ML estimates (not first-principles results).

## Fe2ScSn(001) [P4/nmm, #129]
ML-RPBE results
adsorption energy of O by RPBE: -0.23 eV